trigonal Ca1 Mn1 P2 Zn1 [P3m1]; ML-LDA; volume 17.9 Å³ per atom
monoclinic Co2 Ir3 Rh5 [C2/m]; ML-r2SCAN; volume 13.4 Å³ per atom